# Output of a DFT surrogate for real and hypothetical materials (not simulated directly)

* Ag$_{2}$AlTe$_{3}$ (Cc, no. 9): ML-r2SCAN meta-GGA resistivity ρ at 300 K 78 μΩ·cm
* SrIrCd2 (Cmcm): ML-r2SCAN meta-GGA resistivity ρ at 300 K 27.1 μΩ·cm
* strontium monogermanide (Cmcm, no. 63): ML-r2SCAN meta-GGA resistivity ρ at 300 K 42.5 μΩ·cm
* AuCAs (P$\bar{3}$, no. 147): ML-PBEsol + SOC resistivity ρ at 300 K 19.4 μΩ·cm
* Ta$_{49}$Al$_{7}$Cu$_{2}$Si$_{15}$Os$_{2}$ (Cm, no. 8): ML-GGA-PBEsol resistivity ρ at 300 K 97 μΩ·cm
* LaSi (Cmcm): ML-r2SCAN meta-GGA resistivity ρ at 300 K 51 μΩ·cm
* PSb (Pbcm, no. 57): ML-r2SCAN meta-GGA resistivity ρ at 300 K 51 μΩ·cm
* Y5Al2AuC4 (P-3m1): ML-r2SCAN meta-GGA resistivity ρ at 300 K 62 μΩ·cm
* CaY$_{2}$CoSi$_{2}$Ge (Pmma, no. 51): ML-r2SCAN meta-GGA resistivity ρ at 300 K 53 μΩ·cm
* MnHgSb$_{2}$S (Pmc2$_{1}$, no. 26): ML-PBEsol + SOC resistivity ρ at 300 K 98 μΩ·cm
* Th2BH6Rh6 (Pmmn): ML-r2SCAN meta-GGA resistivity ρ at 300 K 33.1 μΩ·cm
* Y2FeRh3 (P63/mmc): ML-r2SCAN meta-GGA resistivity ρ at 300 K 47 μΩ·cm